Estimated by a model fitted to DFT

crystal, space group, system, method, remark, result
monoclinic HfO2, P21/c, defect pair of a vanadium interstitial and an O vacancy, surrogate hybrid DFT (HSE06), shallow levels aren't counted, E(1+/0) - E_VBM 4.11 eV
SiC, -, "-2 state of As on Si moving with a neighbouring V_Si, 3C", ML-r2SCAN, -, kinetic barrier to long-range diffusion 3.34 eV
silicon, -, "Nb_Si–V_Si complex, q = 0", estimated r2SCAN, -, migration barrier 2.05 eV
zinc-blende GaSb, -, beryllium atom occupying a gallium site paired with a Co_i interstitial, estimated HSE06, -, binding energy for all-neutral constituents 1.14 eV
zinc-blende GaAs, F-43m, P-on-Ga substitution adjacent to a single Te atom replacing As, surrogate HSE06, -, binding energy at E_F = the conduction band's bottom 0.62 eV
cubic diamond (C), -, complex of Al substituting for C and a Cr atom at an interstitial site, surrogate HSE06, shallow levels aren't counted, depth of the 0/-1 level below the CBM 0.53 eV
monoclinic ZrO2, -, Mo on Zr's site next to a vacancy of O, ML-predicted HSE06, -, pair binding energy (Mo_Zr(0) + v_O(0) → Mo_Zr–v_O(0)) 0.82 eV
bulk 2H-WS2, -, 1NN complex of H at an interstitial site with substitutional Na on the W site, estimated HSE06, -, binding energy for all-neutral constituents 2.55 eV